# Neural-network predictions for materials that may not exist (not first-principles results)

BiO2 (bismuth oxide) (I4_1/amd, No. 141) | ML-r2SCAN | λ × ρ0: 26 ×10⁻¹⁶ Ω m²